ML-r2SCAN with HSE06's shift predicts that amorphous Al–Mg–O (39 at.% Al, 1.2 at.% Mg and 59.8 at.% O) (remark: a learned potential made the glass; this method failed a lab check) has a refractive index at 633 nm of 1.673. ML-r2SCAN gives Th2NiC in Cmcm a volume of 20.1 Å³ per atom. ML-r2SCAN predicts that YZr3Te2S2 in P3m1 has a resistivity times mean free path along best axis of 19.7 ×10⁻¹⁶ Ω m². ML-r2SCAN+U+rVV10 shifted to the HSE06 gap gives FeTa2F12 in P-1 a refractive index at long wavelengths of 1.578. ML-r2SCAN gives La36Mo5TeO72 in P-1 a cohesive energy of 6.71 eV/atom. ML-r2SCAN+U predicts that Sr2Co(SeO3)2Cl2 in Pnnm has a longitudinal sound speed of 4.56 km/s. ML-r2SCAN predicts that Ag8Zn2Al3 in Cmmm has a least unscreened plasma energy over polarisations of 6.47 eV. ML-r2SCAN gives LaMnRuSi2 in I-4m2 a universal anisotropy index of 0.29. ML-r2SCAN+U gives NiNpS4 in Pban a longitudinal sound speed of 4.07 km/s. ML-r2SCAN+U and HSE06 gives Mn3P6Pt6S16O8 in C2/m a highest polar longitudinal frequency of 1073 cm-1. ML-r2SCAN+rVV10 predicts that Y5SbTe5 in C2/m has an interband ε2 (1.5 eV) of 2.15. ML-r2SCAN+rVV10 gives P63/mmc Mg(10-10) on I-42d CuGaSe2(110) an interface dipole of -0.92 eV. ML-r2SCAN shifted to the HSE06 gap gives Ba2LuAlO5 in P21/c a Abbe number of 44.0. ML-r2SCAN gives magnetoplumbite-type PbGa12O19 a distance to the next conduction band of 0.24 eV. ML-r2SCAN+rVV10 predicts that FrCSeS2 in Immm (evaluated at temperature T = 300 K) has a tunnelling percent of conductivity of 16.6. ML-r2SCAN+rVV10 gives C12H19SnTa5O2S in P-1 a hole density of states mass of 6.8 m_e. ML-r2SCAN predicts that Ti2Nb3Si4 in P21 has a resistivity times mean free path of 23.5 ×10⁻¹⁶ Ω m². ML-r2SCAN gives GaSiSb in Pm a vibrational free energy (100 K) of 32.2 meV/atom. ML-r2SCAN+rVV10 predicts that Sr3Pd2Zn2Bi4 in P-3m1 has a formation energy with spin-orbit coupling of -0.65 eV/atom. ML-r2SCAN gives Sr4Y3F17 in P1 a largest longitudinal e of 0.45 C/m². ML-r2SCAN gives Co2MnSb in P4/mmm a size of the spin polarisation at Fermi level of 73.1 %. ML-r2SCAN gives Ba2CaPbMn3O10 in Cmc21 a magnetisation of 0.044 T. ML-r2SCAN+SOC predicts that Sr2Se2I in P-1 has a conduction spin splitting coefficient α of 0.0000 eV Å. ML-r2SCAN predicts that Er5P4S in I4/m has an interband ε2 (1.25 eV) of 0.376. ML-r2SCAN+U predicts that MnWCdO6 in P42nm has a net magnetic moment of 0.001 μB per atom. ML-r2SCAN predicts that SrYGe10 in Pmmm has an elastic constant (C12) of 42 GPa. ML-r2SCAN gives AsSc2Ag in R-3m a colour CIELAB (L*) of 68.2. ML-r2SCAN+rVV10 shifted to the HSE06 gap predicts that RbInSnBr6 in P312 has a Abbe number of 14.5. ML-r2SCAN predicts that FeAl2Ge in I4mm has a Debye temperature of the mean phonon frequency of 448 K. ML-r2SCAN+rVV10 gives Sc3Ge2 in R-3 a cohesive energy of 5.02 eV/atom. ML-HSE06+SOC predicts that the GaAs–In0.125Ga0.875As0.4375P0.5625 heterointerface, (001) orientation, at the in-plane lattice constant of InP has an estimated first layer's gap of 0.66 eV. ML-r2SCAN gives Y3Ti3Ga3RePt4 in P4mm an elastic constant (C66) of 74.8 GPa.